Estimated by a model fitted to DFT

1. AgMg(110) on ZrSi2(001) (C49 structure): ML-predicted r2SCAN+rVV10 (remark: this method has passed no lab check, and failed one on pairs that react) work of separation 1.85 J/m²
2. SrMg2N2(0001) [P-3m1] on a MnPS3(001) [C2/m] substrate: ML-predicted r2SCAN+rVV10 work of separation 0.62 J/m²
3. TaB(010) [Cmcm] on a GaN(100) [F-43m] substrate: ML-predicted r2SCAN+rVV10 (remark: this method failed a lab check: work of separation) work of separation 5.75 J/m²
4. CoSn2(110) [I4/mcm] on a SrTiO3(100) [Pm-3m] substrate: ML-predicted r2SCAN+rVV10 (remark: this method failed a lab check: work of separation) work of separation 0.8 J/m²
5. CoGa(110) [Pm-3m] on a BaTiO3(110) [P4mm] substrate: ML-predicted r2SCAN+rVV10 (remark: this method failed a lab check: work of separation) work of separation 1.05 J/m²
6. AlSb(111)B [F-43m] on a BaSe3(100) [P-421m] substrate: ML-predicted r2SCAN+rVV10 work of separation 1.12 J/m²
7. Pm-3m CoAl(110) on Pmmn RuB2(100): ML-predicted r2SCAN+rVV10 work of separation 4.39 J/m²
8. Pd(100) [Fm-3m] on a LaRh2(111) [Fd-3m] substrate: ML-predicted r2SCAN+rVV10 work of separation 3.46 J/m²
9. P63/mmc Mg(10-10) on I41/amd Sn(100): ML-predicted r2SCAN+rVV10 work of separation 1.25 J/m²
10. PtSn(10-10) [P63/mmc] on a SrS(100) [Fm-3m] substrate: ML-predicted r2SCAN+rVV10 (remark: this method failed a lab check: work of separation) work of separation 0.87 J/m²
11. Ti2GaC(0001) [P63/mmc] on a Pt2Si(100) [I4/mmm] substrate: ML-predicted r2SCAN+rVV10 work of separation 4.7 J/m²
12. HfH2(101) [I4/mmm] on a TaP(103) [I41md] substrate: ML-predicted r2SCAN+rVV10 work of separation 2.73 J/m²
13. Nb3Sn(110) [Pm-3n] on a TiAl3(001) [I4/mmm] substrate: ML-predicted r2SCAN+rVV10 work of separation 3.96 J/m²
14. C2/m Ni3Sn4(001) on P4/nmm TaMoN(001): ML-predicted r2SCAN+rVV10 work of separation 1.7 J/m²
15. CuAu3(110) [Pm-3m] on a Cr3C(010) [Pnma] substrate: ML-predicted r2SCAN+rVV10 work of separation 4.26 J/m²
16. TlI(001) [Cmcm] on a K2PtCl4(001) [P4/mmm] substrate: ML-predicted r2SCAN+rVV10 work of separation 0.26 J/m²